Output of a DFT surrogate for possibly hypothetical materials (not simulated directly)

When C₁₂H₁₇PS₃ (P2₁) is calculated with ML-HSE06, the estimated band gap is 3.9 eV.
We ran ML-r²SCAN+rVV10 with HSE06 band edges on a Na(110)/AgAlTe₂(103) Schottky contact, lattice match 2 (remark: this method failed a lab check) and found that its barrier height ΦBn is 0.7 eV.
We ran an ML model of a dielectric-dependent hybrid with spin–orbit coupling on β-(AlₓGa₁₋ₓ)₂O₃ (x = 0.25)/β-Al₀.₂₅In₀.₂₅Ga₁.₅O₃, strained to β-Al₀.₅Ga₁.₅O₃ (001) (remark: this method failed a lab check) and found that its CBM of β-Al₀.₂₅In₀.₂₅Ga₁.₅O₃ relative to β-Al₀.₅Ga₁.₅O₃ is -0.4 eV.
When the litharge-structured PbO(001)–V(110) interface is calculated with ML-r²SCAN+rVV10 with HSE06 band edges, the barrier height ΦBn is 0.5 eV.
When Bi₂Se₃ monolayer/Ir(100) is calculated with ML-r²SCAN+rVV10 with HSE06 band edges (remark: this method failed a lab check), the barrier height ΦBn is -0.5 eV.
When I4/mcm Fe2B(101) on I4/mmm BaO2(001) is calculated with ML-r²SCAN+rVV10 (remark: this method failed a lab check), the work of separation is 2.7 J/m^2.
We ran ML-r²SCAN+rVV10 on amorphous C53Si47 at 2.441 g/cm³ (remark: a learned potential made the glass) and found that its modulus of elasticity in tension is 217 GPa.
When Ti2TaC3 (Immm) is calculated with ML-r2SCAN, the intrinsic resistivity at 300 K is 14 μΩ·cm.